Task: estimate the ML-r2SCAN+rVV10 result for CdAlSbSe in R3m, rhombohedral.
Answer: elastic constant C33 102 GPa

Q: What does ML-r2SCAN+rVV10 give for K2LiScAs2 in Ibam, orthorhombic?
A: The cohesive energy including spin-orbit coupling is 3.30 eV atom⁻¹.

Q: What does ML-DFT-r2SCAN give for CeAu4Zn2 in I4/mmm, tetragonal?
A: The imaginary dielectric function ε_2 (interband only) at 0.5 eV is 64.

Q: What does ML-DFT-r2SCAN give for KDy2Mn2Co2Si4 in Pmm2, orthorhombic?
A: The imaginary dielectric function ε_2 (interband only) at 3 eV is 11.4.

Task: estimate the ML-DFT-r2SCAN result for Ta5CrMo6 in Immm, orthorhombic.
Answer: imaginary dielectric function ε_2 (interband only) at 2 eV 20.9

Q: What does ML-DFT-r2SCAN give for Ca3LaIr8 in P3m1, trigonal?
A: The R(550 nm) is 65.0 %.

Q: What does ML-DFT-r2SCAN give for Ba3Au2Pd2 in Immm, orthorhombic?
A: The imaginary dielectric function ε_2 (interband only) at 1 eV is 18.0.

Task: estimate the ML-r2SCAN+rVV10 shifted to the HSE06 gap result for C11H21GaTe6 in P-1.
Answer: Abbe number (ν_d) 6.9

Q: What does ML-DFT-r2SCAN give for La3CoWO6S3 in P6_3/m, hexagonal?
A: The pressure derivative of the band gap is -4 meV/GPa.

Task: estimate the ML-r2SCAN+rVV10 and r2SCAN result for SrMg2BiSb in P3m1, trigonal.
Answer: hydrostatic charge coefficient d_h (absolute value) 0.17 pC/N

Q: What does ML-r2SCAN+U shifted to the HSE06 gap give for ferrous niobate (FeNb2O6) in P4_2/mnm, tetragonal?
A: The real refractive index (589 nm) is 2.67.

Q: What does ML-r2SCAN+rVV10 shifted to the HSE06 gap give for CaI2 in P-3m1?
A: The predicted energy difference ΔE (absorption onset minus band gap) is 0.632 eV.